Machine-learning estimates, not calculations

Within ML-predicted HSE06, a F interstitial neighboring C on the Hf site in monoclinic hafnia (remark: shallow levels aren't counted) is found to have an E(5−/3−) - E_VBM of 5.37 eV.
Within ML-estimated HSE06, Ga on Zr's site next to Sn on Zr's site in monoclinic ZrO2 in P21/c (remark: shallow levels aren't counted) is found to have an E(+/2+) - E_VBM of 0.31 eV.
Within surrogate HSE06, Si on the N site neighboring As on the N site in gallium nitride (GaN) (remark: shallow levels aren't counted) is found to have an E(2+/3+) - E_VBM of 0.19 eV.
Within ML-estimated HSE06, an Al interstitial neighboring the O vacancy in theta-aluminum oxide in No. 12 (remark: shallow levels aren't counted) is found to have an acceptor ionization energy (−/0) of 6.3 eV.
A Be interstitial neighboring Sc on the Ga site in β-gallium(III) oxide in No. 12 was studied in ML-HSE06 (remark: shallow levels aren't counted), where its E(0/2+) - E_VBM equals 4 eV.
Within ML-estimated HSE06, a H interstitial neighboring Ba on the Y site in cubic yttria (remark: shallow levels aren't counted) is found to have an E(0/+) - E_VBM of 0.58 eV.
Within ML-estimated HSE06, Mg on Si's site next to S on C's site in 3C-SiC in F-43m (remark: shallow levels aren't counted) is found to have an E(0/+) - E_VBM of 0.28 eV.
Within ML-predicted HSE06, Na on Si's site next to interstitial F in α-quartz SiO2 in P3221 (remark: shallow levels aren't counted) is found to have an E(3−/2−) - E_VBM of 4.45 eV.
Within ML-estimated HSE06, La on Si's site next to Te on Si's site in diamond cubic Si in Fd-3m (remark: shallow levels aren't counted) is found to have an E(+/2+) - E_VBM of 0.13 eV.